Calculated results with some random noise added

approximate HSE06 run on wurtzite AlN in P63mc, Ca_Al-O_N pair finished: binding energy evaluated at mid-gap = 1.08 eV
approximate HSE06 run on polar orthorhombic HfO2, N on O's site next to Si on Hf's site (remark: N_O–Si_Hf(+4) has rearranged away from the named sites) finished: binding energy of the complex formed via N_O(+3) + Si_Hf(+1) → N_O–Si_Hf(+4) = 2.37 eV
approximate HSE06 run on diamond, nearest-neighbor pair of P on the C site and N on the C site finished: complex binding energy with E_F at the conduction band's bottom = 1.64 eV
approximate DFT-HSE06 run on 4H-silicon carbide, pair made of a vacancy on the Si sublattice and vanadium incorporated on the Si sublattice (remark: vanadium_Si–v_Si(0) can rearrange into a lower defect; vanadium_Si–v_Si can rearrange into a lower defect; v_Si can rearrange into a lower defect) finished: binding energy (positive if they attract) (between neutral defects) = 1.13 eV
approximate HSE06 run on bulk 2H-MoS2, O at a site normally held by S paired with the P-on-S substitution at nearest-neighbour distance finished: binding energy evaluated at the conduction band's bottom = -0.07 eV
approximate HSE06 run on diamond cubic Si, B in place of one Si atom paired with Te replacing a Si atom finished: binding energy (positive if they attract) (B_Si(-1) + Te_Si(+2) → B_Si–Te_Si(+1)) = 1.03 eV
approximate HSE06 run on hexagonal La2O3, Y on La's site next to interstitial O finished: charge-conserving binding energy for Y_La(0) + O_i(0) → Y_La–O_i(0) = 0.04 eV
approximate HSE06 run on wurtzite GaN, Be occupying one Ga site adjacent to a single Mg atom replacing Ga finished: neutral binding energy = 0.53 eV
approximate HSE06 run on hafnon, HfSiO4, N on O's site next to a vacancy of O finished: binding energy (positive if they attract) (N_O(0) + v_O(+2) → N_O–v_O(+2)) = 0.57 eV
approximate HSE06 run on crystalline InGaZnO4, with Ga and Zn ordered in rows, Sn_Ga substitutional defect paired with the F_O substitutional defect at nearest-neighbour distance finished: E_B (neutral) = -0.09 eV
approximate HSE06 run on α-Al2O3, first-neighbour pair formed by H at an interstitial site and the Ga_Al substitutional defect finished: binding energy (positive if they attract) (between neutral defects) = 0.08 eV
approximate HSE06 run on baddeleyite (ZrO2), nearest-neighbor pair of a H_i interstitial and substitutional silicon on the zirconium sublattice finished: charge-conserving binding energy for Si_Zr(0) + H_i(+1) → Si_Zr–H_i(+1) = 0.72 eV